Compound  Symmetry  Theory  Result
AsSb3Se6  P2_1/m  ML-r²SCAN  electronic part of the relative permittivity at the r²SCAN level 16.1
(102)-oriented PaLiAl5 surface  P4/mmm  ML-r²SCAN  workfunction 3.82 eV